Provenance: each value below was estimated by a machine-learned model emulating the named method, and none was calculated or measured. Some random noise has been added.

ML-estimated r2SCAN segregation energy (negative when the best interface site is more stable than a site inside the semiconductor) for the Mn_i defect at the boundary between Si(001) and a film of Rh2Ge (remark: an idealized interface): about -2.3 eV.
Entry for substitutional C at the interface that SiGe(001) forms with Tm (remark: an idealized interface): ML-estimated r2SCAN segregation energy (best interface site versus semiconductor bulk, negative values favour pile-up) = -1.07 eV.
Using ML-estimated r2SCAN, we find that the interface segregation energy (referenced to the dopant inside the semiconductor, negative if the best interface site attracts it) for Be occupying one Si site located at the Si(110)/GdSi2 boundary (remark: an idealized interface) is -2.1 eV.
The segregation energy (final minus initial energy as the dopant leaves the semiconductor interior for the best interface site) that ML-estimated r2SCAN assigns to the amorphous Ta0.9Nb0.1O2.5/Si(001) interface with an extra Au atom between lattice sites (remark: an idealized interface; a learned potential made the glass) is about -0.84 eV.
When an extra Cu atom between lattice sites at the Ge(110) face beneath a layer of Mo3Si (remark: an idealized interface) is treated with ML-estimated r2SCAN, the segregation energy (dopant energy at the best interface site minus that inside the semiconductor) is -1.6 eV.
